# Neural-network predictions for materials that may not exist (not calculations)

[ML-DFT-r2SCAN] InGeOsO6 (P-31c): shear-wave speed cs = 3.34 km s⁻¹
[ML-DFT-r2SCAN] Ag₂Pd₃Au (P4mm): shear-wave speed cs = 1.82 km s⁻¹